Machine-learning estimates, not calculations

formula  symmetry  system  method  remark  result
wurtzite BeO  P6$_{3}$mc, hexagonal  interstitial Ba (Ba$_{\mathrm{i}}$) diffusion, charge state +2  ML-hybrid DFT (HSE06)  -  migration barrier 2 eV
ordered Hf$_{0.5}$Zr$_{0.5}$O$_{2}$  Pc, monoclinic  complex formed by Cu substituting for Zr and Zn substituting for Zr, ordered arrangement of the alloy atoms  ML-hybrid DFT (HSE06)  -  pair binding energy (> 0 is attractive) for Cu$_{\mathrm{Zr}}$′ + Zn$_{\mathrm{Zr}}$′′ → (Cu$_{\mathrm{Zr}}$-Zn$_{\mathrm{Zr}}$)′′′ 0.32 eV
monoclinic HfO2  P21/c  Ni on Hf's site next to interstitial N  ML-hybrid DFT (HSE06)  -  pair binding energy (> 0 is attractive) for Ni$_{\mathrm{Hf}}$′′ + N$_{\mathrm{i}}$′ → (Ni$_{\mathrm{Hf}}$-N$_{\mathrm{i}}$)′′′ 0.2 eV
beta-Ga2O3  C2/m  interstitial O next to interstitial vanadium (V, which isn't a vacancy)  estimated hybrid DFT (HSE06)  shallow levels aren't counted  trap level E$_{t}$ − E$_{v}$ (0/−1) 4.09 eV
α-quartz SiO2  P3221  Al on Si's site next to interstitial O  estimated hybrid DFT (HSE06)  -  pair binding energy (> 0 is attractive) for Al$_{\mathrm{Si}}^{×}$ + O$_{\mathrm{i}}^{×}$ → (Al$_{\mathrm{Si}}$-O$_{\mathrm{i}}$)$^{×}$ 1.67 eV
GaN  -  complex formed by As substituting for N and Si substituting for N  ML-hybrid DFT (HSE06)  shallow levels aren't counted  trap level E$_{t}$ − E$_{v}$ (0/−1) 1.9 eV
alpha-Al$_{2}$O$_{3}$  -  complex formed by B substituting for Al and W substituting for Al  estimated hybrid DFT (HSE06)  -  pair binding energy (> 0 is attractive) for B$_{\mathrm{Al}}^{×}$ + W$_{\mathrm{Al}}^{•}$ → (B$_{\mathrm{Al}}$-W$_{\mathrm{Al}}$)$^{•}$ 0.47 eV
rutile GeO$_{2}$  P4$_{2}$/mnm, tetragonal  complex formed by S substituting for O and an interstitial N atom  ML-hybrid DFT (HSE06)  shallow levels aren't counted  trap level E$_{t}$ − E$_{v}$ (+1/0) 2.26 eV
AlAs  -  complex formed by Ni substituting for Al and Se substituting for As  ML-estimated hybrid DFT (HSE06)  shallow levels aren't counted  trap level E$_{t}$ − E$_{v}$ (+1/0) 0.14 eV
β-Si3N4  P63/m  Cd on Si's site next to Sc on Si's site  ML-estimated hybrid DFT (HSE06)  -  pair binding energy (> 0 is attractive) for neutral defects 0.59 eV
4H-SiC  P63mc  interstitial Ni next to interstitial Si  ML-hybrid DFT (HSE06)  -  pair binding energy (> 0 is attractive) for Ni$_{\mathrm{i}}$′ + Si$_{\mathrm{i}}$′ → (Ni$_{\mathrm{i}}$-Si$_{\mathrm{i}}$)′′ 1.52 eV
2H-MoS$_{2}$  P6$_{3}$/mmc, hexagonal  complex formed by C substituting for S and Hf substituting for Mo  ML-hybrid DFT (HSE06)  -  pair binding energy (> 0 is attractive) for C$_{\mathrm{S}}^{×}$ + Hf$_{\mathrm{Mo}}^{×}$ → (C$_{\mathrm{S}}$-Hf$_{\mathrm{Mo}}$)$^{×}$ 0.6 eV
2H-WSe$_{2}$  -  complex formed by In substituting for W and Li substituting for W  estimated hybrid DFT (HSE06)  shallow levels aren't counted  trap level E$_{t}$ − E$_{v}$ (0/−1) 0.36 eV
bixbyite In$_{2}$O$_{3}$  -  complex formed by Ge substituting for In and Y substituting for In  ML-predicted hybrid DFT (HSE06)  -  pair binding energy (> 0 is attractive) for Fermi level at the host's own trapped hole's level 0.08 eV
InGaAs2  P-4m2  Sc migration by the interstitial mechanism, ordered zinc-blende, charge +1  surrogate DFT (r2SCAN)  -  migration barrier 0.92 eV
cuprite Cu$_{2}$O  -  complex formed by a vacancy on the Cu sublattice and an interstitial vanadium atom  surrogate hybrid DFT (HSE06)  -  pair binding energy (> 0 is attractive) for V$_{\mathrm{Cu}}$′ + vanadium$_{\mathrm{i}}^{••}$ → (V$_{\mathrm{Cu}}$-vanadium$_{\mathrm{i}}$)$^{•}$ 2.87 eV
diamond-cubic C  Fd$\bar{3}$m, cubic  interstitial Zr (Zr$_{\mathrm{i}}$) diffusion, charge state +2  ML-hybrid DFT (HSE06)  -  migration barrier 2.42 eV
zinc-blende BN  -  complex formed by C substituting for B and Na substituting for B  ML-predicted hybrid DFT (HSE06)  -  pair binding energy (> 0 is attractive) for neutral defects 5.42 eV
monoclinic ZrO2  P21/c  Ta on Zr's site next to interstitial N  surrogate hybrid DFT (HSE06)  shallow levels aren't counted  trap level E$_{t}$ − E$_{v}$ (+2/0) 2.29 eV
GaP  -  interstitial Pd (Pd$_{\mathrm{i}}$) diffusion, charge state +1  ML-estimated DFT (r2SCAN)  -  migration barrier 0.37 eV
GaAs  -  complex formed by C substituting for As and an interstitial Ni atom  surrogate hybrid DFT (HSE06)  -  pair binding energy (> 0 is attractive) for E$_{F}$ at midgap 0.24 eV